Ca2Au3As (Fmmm, No. 69)
functional: ML-r2SCAN+rVV10
cell volume per atom: 22.3 A^3/atom

HfZrFe2Ir2Al2 (P-4m2)
functional: ML-r²SCAN
universal elastic anisotropy index: 0.0147